These calculated values have been blurred a little, so none is exact

| Compound | Space group | Case | Method | E_b for neutral pair from neutral constituents (positive = bound) [eV] |
|---|---|---|---|---|
| monoclinic HfO2 | P21/c | Mg on Hf's site next to Nb on Hf's site | approximate HSE06 | 2.33 |